Surrogate-model predictions

| Compound | Functional | Remark | Work of separation W_sep [J/m^2] |
|---|---|---|---|
| cubic BP (110) grown on trigonal MgCl2 (0001) | ML-estimated r²SCAN+rVV10 | - | 0.22 |
| C15 MgCu2 (111) grown on rhombohedral KPrS2 (0001) | ML-estimated r²SCAN+rVV10 | this method failed a lab check: work of separation | 0.47 |
| hexagonal Nb3S4 (10-10) grown on trigonal CaZn2P2 (0001) | ML-estimated r²SCAN+rVV10 | this method failed a lab check: work of separation | 1.13 |
| tetragonal AgIn5Se8 (001) grown on tetragonal AlInP2 (100) [zincblende (110)] | ML-estimated r²SCAN+rVV10 | - | 0.34 |
| Ag (001)/Sr-terminated SrVO3 (001) (cubic perovskite type) interface | ML-estimated r²SCAN+rVV10 | this method has passed no lab check, and failed one on pairs that react | 0.86 |
| tetragonal XeF2 (101) grown on tetragonal BaTiO3 (110) | ML-estimated r²SCAN+rVV10 | - | 1.02 |
| Fd-3m SrPd2(111) on F-43m NiMnSb(111) | ML-estimated r²SCAN+rVV10 | - | 2.34 |
| I-42d CuGaSe2(110) on Fm-3m PbSe(110) | ML-estimated r²SCAN+rVV10 | - | 0.43 |
| P4/mbm Nb3B2(111) on P63/mmc Tc(10-10) | ML-estimated r²SCAN+rVV10 | - | 5.67 |
| C49 ZrSi2 (001) grown on orthorhombic Y3TaO7 (010) | ML-estimated r²SCAN+rVV10 | this method failed a lab check: work of separation | 1.2 |
| hexagonal FeSn (20-21) grown on orthorhombic Ca2Ge (001) | ML-estimated r²SCAN+rVV10 | this method failed a lab check: work of separation | 1.4 |
| cubic ZrIr3 (111) grown on hexagonal PdTe (0001) | ML-estimated r²SCAN+rVV10 | - | 2.94 |
| P63/mmc Tc(10-10) on P-3m1 MgCl2(0001) | ML-estimated r²SCAN+rVV10 | this method failed a lab check: work of separation | 0.33 |
| cubic NbO (100) grown on rhombohedral Bi (01-12) | ML-estimated r²SCAN+rVV10 | - | 2.1 |
| tetragonal ZrSiSe (001) grown on monoclinic ZrSe3 (001) | ML-estimated r²SCAN+rVV10 | this method failed a lab check: work of separation | 0.32 |
| orthorhombic IrSi (010) grown on hexagonal Mg (10-11) | ML-estimated r²SCAN+rVV10 | - | 2.63 |
| HfO2 (010) [Pbca] grown on cubic ScN (100) | ML-estimated r²SCAN+rVV10 | - | 1.08 |
| orthorhombic Sr2SnS4 (100) grown on tetragonal CuInSe2 (110) | ML-estimated r²SCAN+rVV10 | - | 0.53 |
| hcp Tl (0001) grown on orthorhombic K2PtS2 (001) | ML-estimated r²SCAN+rVV10 | this method failed a lab check: work of separation | 0.43 |
| I4/mmm TiAl3(112) on P63/mmc Zn(0001) | ML-estimated r²SCAN+rVV10 | - | 1.86 |
| Fd-3m LiZn(110) on P4/nmm Ta2Se(001) | ML-estimated r²SCAN+rVV10 | - | 0.77 |
| orthorhombic K2PtS2 (011) grown on orthorhombic ZrGeTe4 (010) | ML-estimated r²SCAN+rVV10 | - | 0.25 |
| P63/mmc Be(10-11) on Pm-3m HoHg(111) | ML-estimated r²SCAN+rVV10 | - | 2.35 |
| monoclinic SrAl4O7 (100) grown on orthorhombic BaI2 (001) | ML-estimated r²SCAN+rVV10 | - | 0.8 |
| Zr (0001)/V-terminated V3Si (111) (A15 type) interface | ML-estimated r²SCAN+rVV10 | this method has passed no lab check, and failed one on pairs that react | 4.1 |
| Pm-3m HfIr3(110) on Fm-3m Ag(100) | ML-estimated r²SCAN+rVV10 | - | 3.34 |
| cubic LaSn3 (100) grown on cubic MgPd (110) | ML-estimated r²SCAN+rVV10 | - | 1.87 |
| Fm-3m Co(100) on Pnma Na2S5(011) | ML-estimated r²SCAN+rVV10 | this method failed a lab check: work of separation | 2.48 |
| chalcopyrite-type CuPN2 (100) grown on trigonal CaCd2P2 (0001) | ML-estimated r²SCAN+rVV10 | - | 1.51 |
| hexagonal Li3P (10-10) grown on rhombohedral BiI3 (01-12) | ML-estimated r²SCAN+rVV10 | - | 0.76 |
| orthorhombic Pt2Ge3 (100) grown on tetragonal AgInSe2 (101) | ML-estimated r²SCAN+rVV10 | this method failed a lab check: work of separation | 1.41 |
| bcc V (110) grown on trigonal Nd2O2Se (0001) | ML-estimated r²SCAN+rVV10 | this method failed a lab check: work of separation | 2.1 |